{"compound": "P", "space_group": "R-3m", "system": "dilute Pt solute", "method": "ML-r²SCAN+rVV10", "ΔH_sol (elemental solute reference) [eV]": 0.09}
{"compound": "Rh", "system": "tungsten dissolved at low concentration", "method": "ML-DFT-r2SCAN", "ΔH_sol (elemental solute reference) [eV]": -1.14}